Surrogate-model predictions

Ca₂SiO₄ (010) on top of CaPdF₆ (011̄2) by surrogate r2SCAN+rVV10 → interface separation energy 1.3 J/m^2
Fm-3m Ag(100) on I4/mcm Mo5Si3(110) by surrogate r2SCAN+rVV10 → interface separation energy 2.6 J/m^2
ScGe₂ (010) on top of CsAgO (110) by surrogate r2SCAN+rVV10 (remark: this method failed a lab check: work of separation) → interface separation energy 1.2 J/m^2
Pt₂Si (100) on top of VP (101̄0) by surrogate r2SCAN+rVV10 → interface separation energy 2.7 J/m^2